Neither calculated nor measured, every value below is a machine-learned model's estimate of what the named method would find. Some random noise has been added.

In ML-HSE06, the neutral-interstitial binding energy associated with the defect in diamond cubic Si (Fd-3m) made by adding a single boron interstitial to the Sb2V cluster is 6.42 eV.
The pair binding energy (positive means attraction) for neutral defects that ML-HSE06 assigns to Zr(Si)–Ba(Si) in Si is about 2.5 eV.
For reference, the ML-HSE06 binding energy (positive if they attract) (between neutral defects) for the Hf_{Si}–Cl_{Si} pair in Si is 2.0 eV.
Here the binding energy (positive if they attract) (between neutral defects) for Te on Si's site next to interstitial Cl in diamond cubic Si (Fd-3m) is given by ML-HSE06 as 0.5 eV.
